| compound | space group | theory | lowest-energy plasmon [eV] |
|---|---|---|---|
| Ir₃MgPd₂ | P4/mmm | ML-r2SCAN | 19.0 |
| MnIr₂Au | P4/mmm | ML-r2SCAN | 21.4 |
| Nb₃In₁₂Ni₂Rh₂ | P6̄2m | ML-r2SCAN | 13.2 |
| NiRu₅Ga₆ | Immm | ML-r2SCAN | 20.8 |
| PdPt₃As | Cmcm | ML-r2SCAN | 20.6 |
| CaAu₄ZnSi₂ | R3̄m | ML-r2SCAN | 12.6 |
| Y₄Hf₂Al₁₀N₁₅ | Ia3̄ | ML-r2SCAN | 1.7 |
| LiMgAl₄Zn₆Pt | Cmmm | ML-r2SCAN | 13.9 |
| Al₂Sb₃ | R3̄ | ML-r2SCAN | 15.6 |
| CaGa2Fe8Re2Ge3 | P-62m | ML-r2SCAN | 18.4 |
| Sc2MgNiSn10 | Cmcm | ML-r2SCAN | 14.1 |
| Pt₄Cu | I4/m | ML-r2SCAN | 23.7 |
| Sc₂HfAlP | P4/mmm | ML-r2SCAN | 15.7 |
| KPu2Ti5NiS6 | Cmcm | ML-r2SCAN | 16.7 |
| LaAl₂InGe | I4mm | ML-r2SCAN | 13.4 |
| YCoRuMg₂ | I4̄m2 | ML-r2SCAN | 12.3 |